Predictions of a model fitted to DFT for real and hypothetical materials (not calculations)

RbErO2(10-11) (R-3m)/MoSe2(0001) (P63/mmc) stack
functional: ML-r2SCAN+rVV10 with HSE06 band edges
remark: 4f levels left out
band offset VBM(RbErO2) − VBM(MoSe2): -0.27 eV

GeS(001) (Pnma)/ScTaO4(010) (P2/c) stack
functional: ML-r2SCAN+rVV10 with HSE06 band edges
band offset VBM(GeS) − VBM(ScTaO4): 3.04 eV

P-43m Cu3NbS4(100) on Fm-3m SnTe(100)
functional: ML-r2SCAN+rVV10 with HSE06 band edges
band offset VBM(Cu3NbS4) − VBM(SnTe): -1.56 eV

SrTiN2(001) (P4/nmm)/ZnIn2Te4(100) (I-4) stack
functional: ML-r2SCAN+rVV10 with HSE06 band edges
band offset VBM(SrTiN2) − VBM(ZnIn2Te4): 0.70 eV

CuI(100) (F-43m)/KLaO2(10-14) (R-3m) stack
functional: ML-r2SCAN+rVV10 with HSE06 band edges
band offset VBM(CuI) − VBM(KLaO2): 1.46 eV

ThOTe(001) (P4/nmm)/BaMg2Bi2(0001) (P-3m1) stack
functional: ML-r2SCAN+rVV10 with HSE06 band edges
band offset VBM(ThOTe) − VBM(BaMg2Bi2): -1.31 eV

PbTiO3(100) (Pm-3m)/BaTiO3(010) (Amm2) stack, lattice match 3
functional: ML-r2SCAN+rVV10 with HSE06 band edges
band offset VBM(PbTiO3) − VBM(BaTiO3): 1.13 eV

CaF2(110) (Fm-3m)/SrY2O4(001) (Pnma) stack
functional: ML-r2SCAN+rVV10 with HSE06 band edges
band offset VBM(CaF2) − VBM(SrY2O4): -3.34 eV

Cu3NbSe4(110) (P-43m)/CaSnO3(010) (Pnma) stack, lattice match 4
functional: ML-r2SCAN+rVV10 with HSE06 band edges
band offset VBM(Cu3NbSe4) − VBM(CaSnO3): 2.12 eV

Fd-3m ZnGa2O4(111) on P42/ncm AuI(001)
functional: ML-r2SCAN+rVV10 with HSE06 band edges
band offset VBM(ZnGa2O4) − VBM(AuI): -0.94 eV

C2/c Y2GeO5(20-1) on F-43m ZnTe(100)
functional: ML-r2SCAN+rVV10 with HSE06 band edges
band offset VBM(Y2GeO5) − VBM(ZnTe): -3.37 eV

Rb2O(111) (Fm-3m)/Ca2Si(001) (Pnma) stack
functional: ML-r2SCAN+rVV10 with HSE06 band edges
band offset VBM(Rb2O) − VBM(Ca2Si): -1.98 eV

SrCu2O2(100) (I41/amd)/Al2O3(01-12) (R-3c) stack
functional: ML-r2SCAN+rVV10 with HSE06 band edges
band offset VBM(SrCu2O2) − VBM(Al2O3): 1.87 eV

Li3P(0001) (P63/mmc)/ZnO(10-10) (P63mc) stack
functional: ML-r2SCAN+rVV10 with HSE06 band edges
band offset VBM(Li3P) − VBM(ZnO): 2.08 eV

BaGeO3(001) (P212121)/MgB9N(0001) (R-3m) stack
functional: ML-r2SCAN+rVV10 with HSE06 band edges
band offset VBM(BaGeO3) − VBM(MgB9N): -3.70 eV

BaF2(110) (Fm-3m)/ZnS(110) (F-43m) stack
functional: ML-r2SCAN+rVV10 with HSE06 band edges
band offset VBM(BaF2) − VBM(ZnS): -3.80 eV